None of the values below was calculated or measured; each is a machine-learned estimate of what the named method would yield. Some random noise has been added.

When the N interstitial located at the Si(100)/MgIn boundary (remark: an idealized interface) is treated with ML-r2SCAN, the minimum segregation energy (interface minus semiconductor interior, at the most favourable site) is -3.07 eV.
Checked the ML-HSE06 pair binding energy (neutral pair from neutral constituents, positive = bound) for Si-site Ga complexed with Si-site Co in zinc-blende Si0.5Ge0.5 (chemically ordered alloy) and got 0.52 eV.
The ML-HSE06 data give the complex binding energy (isolated defects minus complex) for neutral pair from neutral constituents for the As–Pd complex (As_Cd–Pd_i) in zinc blende cadmium telluride as about 0.9 eV.
At the ML-HSE06 level, the E_bind for neutral defects (> 0 is attractive) for the Ag–Zr complex (Agᵢ–Zr_Ge) in diamond-cubic Ge is 1.91 eV.
The interfacial segregation energy (energy at the preferred interface site, taking the semiconductor interior as zero) obtained with ML-r2SCAN for interstitial Na placed at the a-Al2Mg2O5-on-Si(100) interface (remark: an idealized interface; a learned potential made the glass) is about -2.9 eV.
The ML-r2SCAN value of the segregation energy per atom (most stable interface position minus a position inside the semiconductor) for the Nb4N5 (relaxed from COD 1539323)/Si(100) heterointerface hosting the Hf interstitial (remark: an idealized interface) is about -4.63 eV.
For the O_i defect trapped by the dopant-decorated vacancy C2V in diamond-cubic Ge (Fd-3m), the ML-HSE06 sequential binding energy (energy with which the preformed neutral cluster holds one further neutral interstitial) is 2.52 eV.
